formula	symmetry	method	remark	result
LiY<sub>8</sub>Ag<sub>7</sub>O<sub>16</sub>	P2<sub>1</sub>	ML-DFT (r2SCAN)	without LO-TO splitting	highest-frequency Γ mode without LO–TO splitting 637 cm⁻¹
As<sub>6</sub>Sb<sub>53</sub>Se<sub>41</sub> glass	-	ML-r²SCAN+rVV10	a learned potential made the glass	density (d) 5.55 g/cc